Machine-learning estimates, not calculations

With ML-estimated HSE06, we obtain for the nitrogen vacancy beside gallium on the nitrogen site in alpha-GaN a fixed-charge binding energy (q = +3) of 0.08 eV.
Calculations on Al on Si's site next to Cl on C's site in 3C-SiC with ML-estimated HSE06 yield a defect-pair binding energy for Al_Si(-1) + Cl_C(+3) → Al_Si–Cl_C(+2) of 2.11 eV.
With ML-estimated HSE06, we obtain for the nearest-neighbour configuration of a single Be interstitial and a single Ga atom replacing Al in wurtzite AlN a binding energy for all-neutral constituents of 0.22 eV.
With surrogate HSE06, we obtain for a complex of arsenic substituting for gallium and a niobium atom occupying a gallium site in ZB GaAs a binding energy (positive if they attract) (As_Ga(+1) + Nb_Ga(0) → As_Ga–Nb_Ga(+1)) of 0.27 eV.
With estimated HSE06, we obtain for a single C atom replacing O and one Zr atom in place of a host Ti atom on neighbouring sites in anatase TiO2 a complex binding energy with E_F at mid-gap of -0.03 eV.
Calculations on the C_N-Sr_Si pair in β-Si3N4 (P63/m) with ML-predicted HSE06 yield a fixed-charge binding energy for C_N(-1) + Sr_Si(-2) → C_N–Sr_Si(-3) of -1.77 eV.
With estimated HSE06, we obtain for the 1NN complex of an extra F atom between lattice sites with the Si-on-Ti substitution in tetragonal SrTiO3 a binding energy for Si_Ti(0) + F_i(0) → Si_Ti–F_i(0) of 0.11 eV.
With ML-HSE06, we obtain for a complex of As substituting for Al and substitutional Ti on the Al sublattice in B3 AlAs a charge-neutral pair binding energy of 0.26 eV.